Task: estimate the ML-r2SCAN result for YNb2Cu6Ir13 in P-3m1.
Answer: spin-orbit-corrected cohesive energy E_coh 5.92 eV atom⁻¹

Task: estimate the ML-r2SCAN result for CrSbBr6 in R-3.
Answer: spin-orbit-corrected cohesive energy E_coh 2.50 eV atom⁻¹

Task: estimate the ML-r2SCAN result for Yb3Nd2As2S10 in Pnma.
Answer: spin-orbit-corrected cohesive energy E_coh 4.52 eV atom⁻¹

Q: What does ML-r2SCAN give for Hf4GaIr6RuAu2 in P1?
A: The spin-orbit-corrected cohesive energy E_coh is 6.36 eV atom⁻¹.

Task: estimate the ML-r2SCAN result for Ti2Mn3Ru in P6_3/mmc.
Answer: spin-orbit-corrected cohesive energy E_coh 4.46 eV atom⁻¹

Q: What does ML-r2SCAN+rVV10 give for FrCs2ScI6 in R3?
A: The spin-orbit-corrected cohesive energy E_coh is 2.93 eV atom⁻¹.

Task: estimate the ML-r2SCAN result for SnTa3S8 in P63mc.
Answer: spin-orbit-corrected cohesive energy E_coh 5.06 eV atom⁻¹

Q: What does ML-r2SCAN give for SrNbO4 in Cmc2_1?
A: The spin-orbit-corrected cohesive energy E_coh is 6.09 eV atom⁻¹.

Task: estimate the ML-r2SCAN result for Y2Ir5GeB2 in P4/mbm.
Answer: spin-orbit-corrected cohesive energy E_coh 6.38 eV atom⁻¹

Q: What does ML-r2SCAN give for NbWCrMn in F-43m?
A: The spin-orbit-corrected cohesive energy E_coh is 5.06 eV atom⁻¹.

Task: estimate the ML-r2SCAN result for Sc6NiN2 in P-62m.
Answer: spin-orbit-corrected cohesive energy E_coh 5.24 eV atom⁻¹

Task: estimate the ML-r2SCAN result for FeNiPd2Rh in I-4m2.
Answer: spin-orbit-corrected cohesive energy E_coh 4.60 eV atom⁻¹

Task: estimate the ML-r2SCAN+rVV10 result for BaAcTeSe in P4mm.
Answer: spin-orbit-corrected cohesive energy E_coh 4.78 eV atom⁻¹

Task: estimate the ML-r2SCAN result for MgCoHg in I4mm.
Answer: spin-orbit-corrected cohesive energy E_coh 2.30 eV atom⁻¹

Task: estimate the ML-r2SCAN+rVV10 result for C5H4NI in Fdd2.
Answer: spin-orbit-corrected cohesive energy E_coh 4.78 eV atom⁻¹

Q: What does ML-r2SCAN give for YAu8Sc7S16 in R-3m?
A: The spin-orbit-corrected cohesive energy E_coh is 4.73 eV atom⁻¹.

Task: estimate the ML-r2SCAN+rVV10 result for MgCd2As2 in P4_2/nmc.
Answer: spin-orbit-corrected cohesive energy E_coh 2.44 eV atom⁻¹

Task: estimate the ML-r2SCAN result for Dy3Al2Sn2 in Immm.
Answer: spin-orbit-corrected cohesive energy E_coh 4.34 eV atom⁻¹

Task: estimate the ML-r2SCAN result for PdAu2Zn2 in Cmmm.
Answer: spin-orbit-corrected cohesive energy E_coh 3.17 eV atom⁻¹

Q: What does ML-r2SCAN give for Ca2PtO in Cmcm?
A: The spin-orbit-corrected cohesive energy E_coh is 5.01 eV atom⁻¹.

Q: What does ML-r2SCAN give for Tc4PdAu3 in Cm?
A: The spin-orbit-corrected cohesive energy E_coh is 4.82 eV atom⁻¹.

Task: estimate the ML-r2SCAN result for RbPr4Zr2Ti4IO20 in P1.
Answer: spin-orbit-corrected cohesive energy E_coh 6.41 eV atom⁻¹

Q: What does ML-r2SCAN give for Nb4RuIr3 in Pmmm?
A: The spin-orbit-corrected cohesive energy E_coh is 6.87 eV atom⁻¹.

Task: estimate the ML-r2SCAN result for BaPt4As6 in C2/c.
Answer: spin-orbit-corrected cohesive energy E_coh 4.43 eV atom⁻¹